Machine-learning estimates, not calculations

According to estimated r2SCAN, migration of the F_C–v_C pair in 4H-silicon carbide (-1 charge state) has a migration barrier of 3.7 eV. According to ML-r2SCAN, interstitial Re (Re_i) diffusion in garnet YAG (+2 charge state) has a migration barrier of 1.39 eV. According to estimated r2SCAN, migration of the Mo_Zn–v_Zn pair in wurtzite zinc oxide (+2 charge state) has a migration barrier of 2.02 eV. At the estimated r2SCAN level, interstitial Mn (Mn_i) diffusion in tetragonal zirconium dioxide (+4 charge state) shows a migration barrier of 2.35 eV. At the estimated r2SCAN level, Y migration by the vacancy mechanism in TiO2 in P42/mnm (rutile, on Ti's site, paired with a vacancy of Ti, charge -5) shows a migration barrier of 1.96 eV. According to ML-r2SCAN, interstitial C (C_i) diffusion in α-quartz silica (-2 charge state) has a migration barrier of 1.98 eV. According to estimated HSE06, interstitial Pd (Pd_i) diffusion in zinc-blende aluminum arsenide (+2 charge state) has a migration barrier of 0.86 eV. At the surrogate r2SCAN level, interstitial W (W_i) diffusion in ordered crystalline IGZO (+2 charge state) shows a migration barrier of 1.24 eV. According to ML-r2SCAN, Mn migration by the interstitial mechanism in InGaAs2 in P-4m2 (ordered zinc-blende, charge +3) has a migration barrier of 0.88 eV. At the ML-r2SCAN level, interstitial P (P_i) diffusion in diamond-cubic germanium (-1 charge state) shows a migration barrier of 0.66 eV. According to surrogate r2SCAN, interstitial Si (Si_i) diffusion in zinc-blende cadmium telluride (neutral) has a migration barrier of 0.52 eV. At the estimated r2SCAN level, Pd migration by the interstitial mechanism in BN in F-43m (zinc-blende, charge 0) shows a migration barrier of 0.98 eV.